1. radium oxide (RaO) (space group P6₃/mmc): ML-r2SCAN+rVV10 shifted to the HSE06 gap refractive index at a wavelength of 589 nm 2.04
2. Li₃PaO₄ (space group I4/mmm): ML-r2SCAN shifted to the HSE06 gap refractive index at a wavelength of 589 nm 1.91
3. Tl₂MnGeCl₆ (space group R3̄): ML-r2SCAN+U+rVV10 shifted to the HSE06 gap refractive index at a wavelength of 589 nm 2.20
4. Ru₂S₅ (space group C2/m): ML-r2SCAN shifted to the HSE06 gap refractive index at a wavelength of 589 nm 4.74
5. silver hexafluorogermanate (Ag₂GeF₆) (space group P4₂/mnm): ML-r2SCAN shifted to the HSE06 gap refractive index at a wavelength of 589 nm 1.54
6. CsTl₂TaS₄ (space group I4̄2m): ML-r2SCAN+rVV10 shifted to the HSE06 gap refractive index at a wavelength of 589 nm 2.49
7. Tl₂CuHgF₆ (space group P4/mmm): ML-r2SCAN+U shifted to the HSE06 gap refractive index at a wavelength of 589 nm 1.87
8. KMnPuCl₆ (space group P312): ML-r2SCAN+U+rVV10 shifted to the HSE06 gap refractive index at a wavelength of 589 nm 1.68
9. MnBa₂Se₂S₂ (space group C2): ML-r2SCAN+rVV10 shifted to the HSE06 gap refractive index at a wavelength of 589 nm 2.39
10. BaCu(SO₄)₂ (space group C2/m): ML-r2SCAN+U shifted to the HSE06 gap refractive index at a wavelength of 589 nm 1.64
11. InPdTaO₆ (space group P4₂nm): ML-r2SCAN shifted to the HSE06 gap refractive index at a wavelength of 589 nm 2.62
12. Sr₂AlLaO₆ (space group R3̄m): ML-r2SCAN shifted to the HSE06 gap refractive index at a wavelength of 589 nm 1.96
13. SiSb₂ (space group Pbam): ML-r2SCAN+rVV10 shifted to the HSE06 gap refractive index at a wavelength of 589 nm 4.71
14. NiRuF₅ (space group C2/c): ML-r2SCAN+U shifted to the HSE06 gap refractive index at a wavelength of 589 nm 1.71
15. Sr₂Cu(PO₄)₂ (space group C2/m): ML-r2SCAN shifted to the HSE06 gap refractive index at a wavelength of 589 nm 1.65
16. C28H24SrN2O2S2 (space group P-1): ML-r2SCAN+rVV10 shifted to the HSE06 gap refractive index at a wavelength of 589 nm 1.96
17. M-type holmium tantalate: ML-r2SCAN shifted to the HSE06 gap refractive index at a wavelength of 589 nm 2.08
18. Sr₂AcBiTe₂ (space group Cmc2₁): ML-r2SCAN shifted to the HSE06 gap + spin-orbit coupling refractive index at a wavelength of 589 nm 3.33
19. Sb₂As₃Au₅O₂₀ (space group P3m1): ML-r2SCAN+rVV10 shifted to the HSE06 gap refractive index at a wavelength of 589 nm 2.27
20. LiY2FeO6 (space group R-3): ML-r2SCAN+U shifted to the HSE06 gap refractive index at a wavelength of 589 nm 2.60
21. NaSrBr₃ (space group R3̄): ML-r2SCAN shifted to the HSE06 gap refractive index at a wavelength of 589 nm 1.72
22. C16Na13NO7Zn (space group P-1): ML-r2SCAN+rVV10 shifted to the HSE06 gap refractive index at a wavelength of 589 nm 1.86
23. C₂₇H₂₄FeN₂ (space group P1): ML-r2SCAN+rVV10 shifted to the HSE06 gap refractive index at a wavelength of 589 nm 1.88
24. Ba₂BeSbAs (space group Cmc2₁): ML-r2SCAN+rVV10 shifted to the HSE06 gap refractive index at a wavelength of 589 nm 3.74
25. SrNiW2O8 (space group R-3): ML-r2SCAN+U shifted to the HSE06 gap refractive index at a wavelength of 589 nm 2.02
26. ZnInBTeSe3 (space group P1): ML-r2SCAN+rVV10 shifted to the HSE06 gap refractive index at a wavelength of 589 nm 3.03
27. Ge₂TeSe₆ (space group C2/m): ML-r2SCAN+rVV10 shifted to the HSE06 gap refractive index at a wavelength of 589 nm 4.14
28. Sr2GaWO6 (space group I4/mmm): ML-r2SCAN+U shifted to the HSE06 gap refractive index at a wavelength of 589 nm 2.21
29. PdThIBr (space group P1̄): ML-r2SCAN+rVV10 shifted to the HSE06 gap refractive index at a wavelength of 589 nm 2.93
30. Cd₂AlSbO₆ (space group C2/m): ML-r2SCAN shifted to the HSE06 gap refractive index at a wavelength of 589 nm 2.03
31. Ag₂InGaSe₄ (space group I4̄): ML-r2SCAN+rVV10 shifted to the HSE06 gap refractive index at a wavelength of 589 nm 3.01
32. RuAsO₄ (space group P2₁): ML-r2SCAN shifted to the HSE06 gap refractive index at a wavelength of 589 nm 3.25